Q: What does ML-r2SCAN with hybrid band edges give for amorphous Hf0.8Pr0.2O1.9 on monolayer MoS2 (remark: a learned potential made the glass; this method failed a lab check; 4f levels left out)?
A: The electron barrier is 2.82 eV.

Task: estimate the ML-r2SCAN with hybrid band edges result for a film of Si0.8Y0.2O1.9 on 1L MoTe2 (remark: a learned potential made the glass; this method failed a lab check).
Answer: electron barrier 2.19 eV